However they are worded, all statements below give machine-learned estimates of the named method's results, not calculations or measurements. Some random noise has been added.

For a substitutional Mg atom at the interface of amorphous Ba0.8La0.2O1.1 on Si(001) (remark: an idealized interface; a learned potential made the glass), the dopant segregation energy (positive if the dopant prefers the semiconductor interior to every interface site) expected from ML-predicted r2SCAN is -2.50 eV.
For Sc(0001)/Si2N2O(110) (sinoite structure) with 8.9e14 atoms/cm² of O between film and substrate (remark: this method failed its lab check), the interfacial work of separation at the ML-predicted r2SCAN+rVV10 level of theory is 2.3 J/m².
The short answer is that the ML-predicted HSE06 binding energy (cost of moving the two defects far apart, all species neutral) for the nearest-neighbour configuration of the V_Te defect and one vanadium atom in an interstitial position in ZnTe (F-43m) is 1.84 eV.
With ML-predicted r2SCAN, the segregation energy (negative when the best interface site is more stable than a site inside the semiconductor) for B on the Si sublattice sitting between the amorphous Al2O3 film and the Si3Ge(001) surface (remark: an idealized interface; a learned potential made the glass) is -0.2 eV.
Modelling a complex of a single N interstitial and Br occupying one Si site at nearest-neighbour separation in SiGe, ordered as zinc blende (the real alloy is random) with ML-predicted HSE06, one finds that the binding energy (neutral pair relative to its separate neutral parts, positive if bound) is 0.98 eV.
The short answer is that the ML-predicted r2SCAN film-substrate work of separation (including relaxation, with the impurity remaining on the surface where it is more stable) for NiAl(110) on MnP-type NiSi(111) with F impurities at 7.0e14 cm⁻² between them (remark: not checked against measurements) is 1.0 J/m².
Property: interstitial binding energy (relative to the existing neutral cluster and a distant neutral interstitial, positive if bound); system: a vacancy decorated with three Bi on adjacent substitutional sites in Si after capturing one Al atom in an interstitial position; ML-predicted HSE06 value: about 2.9 eV.
Applied to the Zn interstitial as a nearest neighbour of Co on the Si sublattice in HfSiO4 (I41/amd), ML-predicted HSE06 gives the neutral complex binding energy as about 6.13 eV.
